# Estimates from a network trained on simulations for possibly hypothetical materials

Calculations on β-Al0.5In0.5GaO3/β-AlGaO3 on β-AlIn0.25Ga0.75O3(001) with an ML model of a dielectric-dependent hybrid with spin–orbit coupling (remark: this method failed a lab check) yield a hole barrier from the first layer into the second of 0.38 eV.
Calculations on amorphous Hf66Al19Ga15 oxide with ML-r2SCAN+rVV10 (remark: a learned potential made the glass) yield a density of 8.00 g/cm³.
With ML-r2SCAN, we obtain for Ba3RhNi in P2_1/m, no. 11 a plasma frequency of 1.89 eV.
With ML-HSE06, we obtain for Zn vacancy in MgZn7InBr17 in I-43m (remark: further charges may be stable) a transition level above valence band (+1/0) of 0.45 eV.
Calculations on Pb2Ge in I4/mcm, no. 140 with ML-r2SCAN yield a shear modulus of 12.8 GPa.
With ML-r2SCAN, we obtain for the (10-1) face of Hf2Zn4Co9GeB6 in Pm, no. 6 a work function of 4.41 eV.
Calculations on CsRbPdI4 in Pmmm with ML-r2SCAN+rVV10 yield a formation energy of -1.11 eV per atom.
With ML-r2SCAN, we obtain for beta-Ca3N2 (for T = 300 K) an isotopically pure lattice thermal conductivity of 7.9 W/(m K).
Calculations on the (10-14) face of ScZrAs2 in R-3m, no. 166 with ML-r2SCAN yield an adsorption energy of N by r2SCAN of 0.37 eV.
With ML-HSE06 with spin–orbit coupling, we obtain for the In0.1875Al0.6875Ga0.125As–In0.25Ga0.75As0.1875P0.8125 heterointerface (substrate: InP(001)) (remark: this method failed a lab check) a hole barrier from the first layer into the second of -0.20 eV.
Calculations on the (221) surface of IO2F3 in Cmce with ML-r2SCAN+rVV10 yield a surface energy of 0.17 J/m².
Calculations on LuMn35SeS42 in Immm with ML-r2SCAN yield a plasma frequency of 1.34 eV.
Calculations on TaWRe in I4mm, no. 107 with ML-r2SCAN yield a phonon-limited resistivity at 300 K of 6.5 μΩ cm.
Calculations on Vac_{O} in LaTaO4 in P2/c, no. 13 with ML-r2SCAN with HSE06 band edges (remark: further charges may be stable) yield a transition level above valence band (+1/0) of 3.90 eV.
With ML-r2SCAN+rVV10 with HSE06 band edges, we obtain for a film of Bi4Te3(10-14) on SnSb2Te4(0001) a valence offset (film less substrate) of 0.25 eV.
With ML-r2SCAN+rVV10, we obtain for LiCa9Bi2SbTe8Pt in P-1, no. 2 a shear modulus of 24.1 GPa.